Surrogate-model predictions for materials that may not exist (not simulated directly)

With ML-RPBE, we obtain for TiLaSrO4(211) surface (Aem2, No. 39) an energy of adsorption of OOH (GGA-RPBE) of 1.38 eV. Calculations on Mn on Mg's site in MgTe (P63/mmc) with ML-DFT-HSE06 (remark: further charges may be stable) yield a (1+/0) charge transition level above the VBM of 0.01 eV.